At the ML-r2SCAN, quasi-harmonic to first order level, H3C6NCl4O (P-1) shows a r2SCAN-calculated average linear thermal expansivity at room temperature of 25.6 10⁻⁶/K.
At the ML-r2SCAN+rVV10 level, C14H8Cl4Rb2O5 (C2/c, No. 15) shows a mh* of 10.7 m₀.
At the ML-r2SCAN with HSE06 band edges level, N vacancy in Sr2Si5N8 (Pmn21) (in the growth that favours it most) (remark: further charges may be stable) shows a formation energy (EF = Eg/2) of 1.85 eV.
According to ML-r2SCAN+rVV10, amorphous tungsten aluminum yttrium oxide (Al/(W+Al+Y) = 0.2, Y/(W+Al+Y) = 0.06) (remark: a learned potential made the glass) has a mass density of 5.10 g/cc.
According to ML-r2SCAN+rVV10, a CdLiKSbP(100) slab (P4/nmm, No. 129) has a γ_surf of 0.57 J/m^2.
At the ML-r²SCAN level, amorphous germanium barium oxide (Ge0.86Ba0.14O1.86) (remark: a learned potential made the glass) shows a static relative permittivity of 8.1.
According to an ML model of the study of a defect (r2SCAN, against HSE06's band edges), interstitial Be in Sc2Mo3O12 (Pbcn) (remark: further charges may be stable) has a defect formation energy at mid-gap under the most favorable growth conditions of 0.05 eV.
According to ML-RPBE, the (10-1) facet of Mn-Ga compound MnGa6 (P21/m, No. 11) has an Ead of H using RPBE of -0.01 eV.
At the ML-HSE level, Cd15Be4GaS20 (cadmium beryllium gallium sulfide) (P1, No. 1) shows an estimated bandgap energy of 0.94 eV.
According to ML-r2SCAN+rVV10, Cs7InAs8S16 (P1) has a conduction-band effective mass of 1.76 m₀.
According to ML-DD-RSH-CAM, Br on S's site in Mg4Te3S (Pmn21) (remark: further charges may be stable) has an ε(0/-) − Ev of 3.57 eV.
According to ML-r²SCAN, Sc2Nb5C5 (scandium niobium carbide) (P-1, No. 2) has a modulus of rigidity (G) of 128 GPa.
According to ML-r²SCAN, the La-Ga-Pb compound LaGa5Pb (P4/nmm, No. 129) has an estimated bandgap energy of 0.00 eV.
At the ML-r²SCAN level, a single scandium impurity atom in silver shows a heat of solution with respect to the pure elemental solute of -0.50 eV.
At the ML-r2SCAN with HSE06's shift level, amorphous Se-La (16 at.% La, balance Se) (remark: a learned potential made the glass; this method failed a lab check) shows an estimated band gap energy by the Tauc method of 1.56 eV.
At the ML-HSE level, the (001) surface of YSCl (P4/nmm) (from the bulk band edges) shows an ionization energy of 7.21 eV.
At the ML-r2SCAN+rVV10 level, Mn4S3Br2 (P-3m1, No. 164) shows an estimated bandgap energy of 1.67 eV.
At the ML-r2SCAN with HSE06 band edges level, AlGaN2 (10-10) with a CrB2 overlayer (remark: this method failed a lab check) shows a ΦBn of 1.75 eV.
According to ML-r2SCAN+rVV10, PdCd8Ga7Sb16 (palladium cadmium gallium antimonide) (Fmm2, No. 42) has a ΔEf of -0.10 eV/atom.
At the ML-HSE06 with spin–orbit coupling level, an Al0.75Ga0.25P/In0.375Al0.25Ga0.375P heterostructure, (001) orientation, at the in-plane lattice constant of In0.75Ga0.25P (remark: this method failed a lab check) shows a valence band lineup (Al0.75Ga0.25P measured from In0.375Al0.25Ga0.375P) of -0.12 eV.
At the ML-r2SCAN+rVV10 level, a single silver impurity atom in arsenic (R-3m, No. 166) shows a heat of solution with respect to the pure elemental solute of 1.01 eV.
According to ML-r²SCAN, Li12Na2KCsSi4O16 (I4/m, No. 87) has a static dielectric constant κ of 8.8.
At the ML-HSE06 with spin–orbit coupling level, a Zn0.5Cd0.5Se/In0.9375Ga0.0625As heterostructure, (001) orientation, at the in-plane lattice constant of GaSb (remark: this method failed a lab check) shows a conduction band lineup (In0.9375Ga0.0625As measured from Zn0.5Cd0.5Se) of -0.53 eV.
At the ML-r²SCAN level, the Cs-Pt-Zn compound Cs2PtZn (P-3m1, No. 164) shows a room-temperature resistivity of 31.2 μΩ-cm.